Q: What does ML-r²SCAN+rVV10 give for laitakarite (Bi4Se2S)?
A: The magnetic moment is 0.000 μB/atom.

Q: What does ML-r2SCAN give for Hf6CaAg5 [P2/m, #10]?
A: The R at λ = 450 nm is 51.7 %.

Task: estimate the ML-r2SCAN result for Ca3Ga3Pt15RhAu12 [Cmmm, #65].
Answer: ε_1 at 633 nm -6.7

Task: estimate the ML-r²SCAN+rVV10 result for Ca2TeSe [P4/mmm].
Answer: crystal binding energy relative to isolated atoms 4.48 eV/atom